Surrogate-model predictions

crystal, method, remark, work of separation [J/m²]
Fm-3m ScSb(100) on Fm-3m Ir2P(100), ML-estimated r2SCAN+rVV10, -, 3.28
rhenium(10-10)/SrMg2Sb2(10-11) interface, ML-estimated r2SCAN+rVV10, this method failed a lab check: work of separation, 1.67
C2 Ni5Ge3(110) on Fm-3m Pd(100), ML-estimated r2SCAN+rVV10, -, 3.76
I4/mmm TiGa3(001) on Pm-3m ScPt(110), ML-estimated r2SCAN+rVV10, -, 2.68
osmium(0001)/tantalum digermanide (0001) interface, ML-estimated r2SCAN+rVV10, -, 4.41
barium tritelluride (001)/lanthanum oxysulfide (01-11) interface, ML-estimated r2SCAN+rVV10, -, 0.32
PbTi3O7(101)/silicon(111) interface, ML-estimated r2SCAN+rVV10, -, 1.51
R-3m Ti5Al2C3(0001) on Pnma CsPbBr3(010), ML-estimated r2SCAN+rVV10, this method failed a lab check: work of separation, 2.11
silver(111)/C-terminated ζ-Fe2N-type ditungsten carbide (110) stack, ML-estimated r2SCAN+rVV10, "this method has passed no lab check, and failed one on pairs that react", 2.14
nickel(111)/orthorhombic perovskite-type yttrium orthoaluminate (001) stack, ML-estimated r2SCAN+rVV10, this method failed a lab check: a work of adhesion's change between two substrates, 1.63
nickel(100)/silver gallium telluride (110) interface, ML-estimated r2SCAN+rVV10, this method failed a lab check: work of separation, 2.04
nickel(111)/C49-type hafnium disilicide (101) stack, ML-estimated r2SCAN+rVV10, "this method has passed no lab check, and failed one on pairs that react", 4.06
ditantalum nitride (10-10)/rhombohedral molybdenum disulfide (0001) interface, ML-estimated r2SCAN+rVV10, this method failed a lab check: work of separation, 1.36
silicon(110)/zinc aluminate (100) interface, ML-estimated r2SCAN+rVV10, -, 2.86
P4/mbm KAlF4(001) on R-3c TeO3(01-12), ML-estimated r2SCAN+rVV10, -, 0.27
titanium digermanide (010)/cubic lanthanum(111) interface, ML-estimated r2SCAN+rVV10, -, 2.45
SrMg2Bi2(0001)/ditellurium pentoxide (100) interface, ML-estimated r2SCAN+rVV10, -, 2.51
I4/mmm KrF2(112) on R-3 NiTiO3(0001), ML-estimated r2SCAN+rVV10, -, 1.22
TiAlN2(001) [rock salt (100)]/potassium chloride (100) interface, ML-estimated r2SCAN+rVV10, this method failed a lab check: work of separation, 0.41
platinum manganese (001)/cubic carbon(111) interface, ML-estimated r2SCAN+rVV10, this method failed a lab check: work of separation, 4.83
cubic zinc sulfide (110)/zirconium silicate (100) interface, ML-estimated r2SCAN+rVV10, -, 0.34
lead(111)/orthorhombic perovskite-type calcium titanate (100) stack, ML-estimated r2SCAN+rVV10, this method failed a lab check: a work of adhesion's change between two substrates, 0.43
AgCu2PS4(010)/BaAgP(0001) interface, ML-estimated r2SCAN+rVV10, -, 0.72
NaRhO2(10-14)/calcium hydride bromide (001) interface, ML-estimated r2SCAN+rVV10, -, 0.35
TiRu(111)/tantalum carbide (100) interface, ML-estimated r2SCAN+rVV10, -, 3.41
P63/mmc Tb(0001) on Cmcm Hf3AlN(001), ML-estimated r2SCAN+rVV10, -, 2.9
P63/mmc Sm(0001) on P63/mmc Zr2InN(10-10), ML-estimated r2SCAN+rVV10, -, 1.97
Pnma ZrPtGe(100) on C2/m Ga2O3(100), ML-estimated r2SCAN+rVV10, this method failed a lab check: work of separation, 2.57
zirconium(0001)/Y4C5(010) interface, ML-estimated r2SCAN+rVV10, -, 3.55
TaRu(110)/BaB2Se6(001) interface, ML-estimated r2SCAN+rVV10, this method failed a lab check: work of separation, 2.66
Ti2AlC(0001)/YGe3(001) interface, ML-estimated r2SCAN+rVV10, -, 3.52
La10Si8O3(10-10)/CuBSe2(110) interface, ML-estimated r2SCAN+rVV10, this method failed a lab check: work of separation, 1.12